Estimates for ideal, clean interfaces

1. Ga(010) on GaPO4(01−12) (berlinite type): surrogate r²SCAN+rVV10 (remark: this method failed a lab check: a work of adhesion's change between two substrates) work of separation 1.08 J/m²
2. cubic CdS(111)A/cubic Li2Te(111) junction: surrogate r²SCAN+rVV10 work of separation 0.71 J/m²
3. hexagonal Hf(10-11)/hexagonal PtSb(10-10) junction: surrogate r²SCAN+rVV10 work of separation 3.23 J/m²
4. P4/mmm MnIr(101) on Pm-3m Fe4N(100): surrogate r²SCAN+rVV10 work of separation 4.4 J/m²